{"formula": "β-Al1.25Ga0.75O3/β-Al0.75In0.25GaO3 on β-Ga2O3(−201)", "xc": "an ML model of a dielectric-dependent hybrid + spin-orbit coupling", "remark": "this method failed a lab check", "conduction band offset (β-Al0.75In0.25GaO3 relative to β-Al1.25Ga0.75O3) [eV]": -0.50}
{"formula": "β-Al0.75In0.25GaO3/β-InGaO3, (001) orientation, at the in-plane lattice constant of β-Al0.5In0.25Ga1.25O3", "xc": "an ML model of a dielectric-dependent hybrid + spin-orbit coupling", "remark": "this method failed a lab check", "conduction band offset (β-InGaO3 relative to β-Al0.75In0.25GaO3) [eV]": -1.01}
{"formula": "PbTiO3/NaNbO3 on SrHf0.25Ti0.75O3(001)", "xc": "an ML model of a dielectric-dependent hybrid + spin-orbit coupling", "remark": "this method failed a lab check", "conduction band offset (NaNbO3 relative to PbTiO3) [eV]": -0.20}
{"formula": "β-Al0.25In0.25Ga1.5O3/β-Al0.75In0.5Ga0.75O3, (001) orientation, at the in-plane lattice constant of β-AlIn0.5Ga0.5O3", "xc": "an ML model of a dielectric-dependent hybrid + spin-orbit coupling", "remark": "this method failed a lab check", "conduction band offset (β-Al0.75In0.5Ga0.75O3 relative to β-Al0.25In0.25Ga1.5O3) [eV]": 0.07}
{"formula": "NaSbO3/AgTa0.5Nb0.5O3, (001) orientation, at the in-plane lattice constant of CaTi0.75Ge0.25O3", "xc": "an ML model of a dielectric-dependent hybrid + spin-orbit coupling", "remark": "this method failed a lab check", "conduction band offset (AgTa0.5Nb0.5O3 relative to NaSbO3) [eV]": 0.40}
{"formula": "β-(Al0.25Ga0.75)2O3/β-(Al0.75In0.25)2O3, (001) orientation, at the in-plane lattice constant of β-Al1.25Ga0.75O3", "xc": "an ML model of a dielectric-dependent hybrid + spin-orbit coupling", "remark": "this method failed a lab check", "conduction band offset (β-Al1.5In0.5O3 relative to β-Al0.5Ga1.5O3) [eV]": 0.31}
{"formula": "β-(Al0.375Ga0.625)2O3/β-Al1.5In0.25Ga0.25O3, (001) orientation, at the in-plane lattice constant of β-AlGaO3", "xc": "an ML model of a dielectric-dependent hybrid + spin-orbit coupling", "remark": "this method failed a lab check", "conduction band offset (β-Al1.5In0.25Ga0.25O3 relative to β-Al0.75Ga1.25O3) [eV]": 0.18}
{"formula": "La0.5Y0.5Al0.75Sc0.25O3/LaAl0.25Sc0.75O3 on K0.5Ag0.5Ta0.75Sb0.25O3(001)", "xc": "an ML model of a dielectric-dependent hybrid + spin-orbit coupling", "remark": "this method failed a lab check", "conduction band offset (LaAl0.25Sc0.75O3 relative to La0.5Y0.5Al0.75Sc0.25O3) [eV]": -0.32}
{"formula": "KTa0.25Nb0.75O3/Ba0.5Sr0.5HfO3 on BaHf0.75Sn0.25O3(001)", "xc": "an ML model of a dielectric-dependent hybrid + spin-orbit coupling", "remark": "this method failed a lab check", "conduction band offset (Ba0.5Sr0.5HfO3 relative to KTa0.25Nb0.75O3) [eV]": 2.61}
{"formula": "SrZr0.5Sn0.5O3/NaNbO3, (001) orientation, at the in-plane lattice constant of Ba0.5Ca0.5SnO3", "xc": "an ML model of a dielectric-dependent hybrid + spin-orbit coupling", "remark": "this method failed a lab check", "conduction band offset (NaNbO3 relative to SrZr0.5Sn0.5O3) [eV]": -2.91}
{"formula": "β-Al0.5In0.25Ga1.25O3/β-(Al0.75In0.25)2O3, (010) orientation, at the in-plane lattice constant of β-Ga2O3", "xc": "an ML model of a dielectric-dependent hybrid + spin-orbit coupling", "remark": "this method failed a lab check", "conduction band offset (β-Al1.5In0.5O3 relative to β-Al0.5In0.25Ga1.25O3) [eV]": 0.58}
{"formula": "PbZrO3/K0.5Ag0.5Nb0.75Sb0.25O3 on SrHfO3(001)", "xc": "an ML model of a dielectric-dependent hybrid + spin-orbit coupling", "remark": "this method failed a lab check", "conduction band offset (K0.5Ag0.5Nb0.75Sb0.25O3 relative to PbZrO3) [eV]": -1.21}
{"formula": "La0.5Bi0.5GaO3/NaSbO3, (001) orientation, at the in-plane lattice constant of Sr0.5Ca0.5Zr0.75Ti0.25O3", "xc": "an ML model of a dielectric-dependent hybrid + spin-orbit coupling", "remark": "this method failed a lab check", "conduction band offset (NaSbO3 relative to La0.5Bi0.5GaO3) [eV]": -2.31}
{"formula": "PbSnO3/K0.5Na0.5Nb0.5Sb0.5O3, (001) orientation, at the in-plane lattice constant of Ba0.5Sr0.5TiO3", "xc": "an ML model of a dielectric-dependent hybrid + spin-orbit coupling", "remark": "this method failed a lab check", "conduction band offset (K0.5Na0.5Nb0.5Sb0.5O3 relative to PbSnO3) [eV]": 0.59}
{"formula": "Sr0.5Pb0.5Hf0.25Sn0.75O3/SrHfO3, (001) orientation, at the in-plane lattice constant of BaSnO3", "xc": "an ML model of a dielectric-dependent hybrid + spin-orbit coupling", "remark": "this method failed a lab check", "conduction band offset (SrHfO3 relative to Sr0.5Pb0.5Hf0.25Sn0.75O3) [eV]": 1.28}
{"formula": "La0.5Bi0.5Al0.25Sc0.75O3/La0.5Y0.5Al0.75Lu0.25O3 on LaAlO3(001)", "xc": "an ML model of a dielectric-dependent hybrid + spin-orbit coupling", "remark": "this method failed a lab check", "conduction band offset (La0.5Y0.5Al0.75Lu0.25O3 relative to La0.5Bi0.5Al0.25Sc0.75O3) [eV]": 2.37}
{"formula": "β-(Al0.75Ga0.25)2O3/β-AlIn0.25Ga0.75O3, (001) orientation, at the in-plane lattice constant of β-Al0.5Ga1.5O3", "xc": "an ML model of a dielectric-dependent hybrid + spin-orbit coupling", "remark": "this method failed a lab check", "conduction band offset (β-AlIn0.25Ga0.75O3 relative to β-Al1.5Ga0.5O3) [eV]": -0.80}
{"formula": "SrZr0.25Hf0.75O3/LaScO3 on LaInO3(001)", "xc": "an ML model of a dielectric-dependent hybrid + spin-orbit coupling", "remark": "this method failed a lab check", "conduction band offset (LaScO3 relative to SrZr0.25Hf0.75O3) [eV]": 0.35}
{"formula": "β-(Al0.375Ga0.625)2O3/β-Al0.25In0.25Ga1.5O3, (010) orientation, at the in-plane lattice constant of β-Al0.25Ga1.75O3", "xc": "an ML model of a dielectric-dependent hybrid + spin-orbit coupling", "remark": "this method failed a lab check", "conduction band offset (β-Al0.25In0.25Ga1.5O3 relative to β-Al0.75Ga1.25O3) [eV]": -0.81}
{"formula": "SrSnO3/K0.5Na0.5Ta0.25Nb0.75O3, (001) orientation, at the in-plane lattice constant of BaSn0.25Ti0.75O3", "xc": "an ML model of a dielectric-dependent hybrid + spin-orbit coupling", "remark": "this method failed a lab check", "conduction band offset (K0.5Na0.5Ta0.25Nb0.75O3 relative to SrSnO3) [eV]": -0.64}
{"formula": "SrSn0.5Ti0.5O3/La0.5Y0.5Sc0.75In0.25O3, (001) orientation, at the in-plane lattice constant of SrTiO3", "xc": "an ML model of a dielectric-dependent hybrid + spin-orbit coupling", "remark": "this method failed a lab check", "conduction band offset (La0.5Y0.5Sc0.75In0.25O3 relative to SrSn0.5Ti0.5O3) [eV]": 1.60}
{"formula": "β-Al0.25In0.25Ga1.5O3/β-(Al0.625Ga0.375)2O3, (−201) orientation, at the in-plane lattice constant of β-Ga2O3", "xc": "an ML model of a dielectric-dependent hybrid + spin-orbit coupling", "remark": "this method failed a lab check", "conduction band offset (β-Al1.25Ga0.75O3 relative to β-Al0.25In0.25Ga1.5O3) [eV]": 0.90}
{"formula": "SrZr0.25Ti0.75O3/AgNbO3, (001) orientation, at the in-plane lattice constant of SrTiO3", "xc": "an ML model of a dielectric-dependent hybrid + spin-orbit coupling", "remark": "this method failed a lab check", "conduction band offset (AgNbO3 relative to SrZr0.25Ti0.75O3) [eV]": -0.67}
{"formula": "SrHf0.5Ti0.5O3/CaGeO3, (001) orientation, at the in-plane lattice constant of KTa0.5Sb0.5O3", "xc": "an ML model of a dielectric-dependent hybrid + spin-orbit coupling", "remark": "this method failed a lab check", "conduction band offset (CaGeO3 relative to SrHf0.5Ti0.5O3) [eV]": -1.19}